{"formula": "Ba4La2Zn6O13", "sg": "Fmmm", "case": "Ba and La on each other's sites, charge: 0", "xc": "ML-r²SCAN", "formation energy of a close antisite pair [eV]": 0.84}
{"formula": "tetragonal Co2FeZn", "sg": "I4_1/amd", "case": "Zn–Fe antisite pair, charge: 0", "xc": "ML-r²SCAN", "formation energy of a close antisite pair [eV]": 0.01}
{"formula": "cubic ordered Mg0.75Zn0.25O", "sg": "P-43m", "case": "Mg–Zn antisite pair, charge: 0", "xc": "ML-r²SCAN", "formation energy of a close antisite pair [eV]": 0.07}
{"formula": "orthorhombic Mn2ZrWO8", "sg": "Cmmm", "case": "W–Zr antisite pair, charge: 0", "xc": "ML-r²SCAN+U", "formation energy of a close antisite pair [eV]": 0.52}
{"formula": "KCaP3O9", "sg": "P-6c2", "case": "P and Ca on each other's sites, charge: 0", "xc": "ML-r²SCAN", "formation energy of a close antisite pair [eV]": 5.81}
{"formula": "rhombohedral HfPd3", "sg": "R3m", "case": "Pd–Hf antisite pair, charge: 0", "xc": "ML-r²SCAN", "formation energy of a close antisite pair [eV]": 2.52}
{"formula": "cubic CrAs (chromium arsenide)", "sg": "Fm-3m", "case": "As–Cr antisite pair, charge: 0", "xc": "ML-r²SCAN+rVV10", "formation energy of a close antisite pair [eV]": 4.98}
{"formula": "hexagonal InTlO3", "sg": "P6_3/mmc", "case": "Tl–In antisite pair, charge: 0", "xc": "ML-r²SCAN", "formation energy of a close antisite pair [eV]": 0.61}
{"formula": "cubic CaTaSe", "sg": "P2_13", "case": "Ca–Ta antisite pair, charge: 0", "xc": "ML-r²SCAN", "formation energy of a close antisite pair [eV]": 2.48}
{"formula": "orthorhombic Pd5Ba6", "sg": "Immm", "case": "Ba–Pd antisite pair, charge: 0", "xc": "ML-r²SCAN", "formation energy of a close antisite pair [eV]": 2.88}
{"formula": "tetragonal Sc2ZnPtC", "sg": "P4/mmm", "case": "Zn–Pt antisite pair, charge: 0", "xc": "ML-r²SCAN", "formation energy of a close antisite pair [eV]": 1.10}
{"formula": "orthorhombic inverse perovskite Ca3GeO", "sg": "Pnma", "case": "Ca–Ge antisite pair, charge: 0", "xc": "ML-r²SCAN", "formation energy of a close antisite pair [eV]": 8.18}